Estimates from a network trained on simulations for known or invented materials (not calculations)

ML-r2SCAN predicts that the crystalline HfN/a-SiO2 interface (remark: a learned potential made the glass; this method failed a lab check) has an effective work function of 4.72 eV.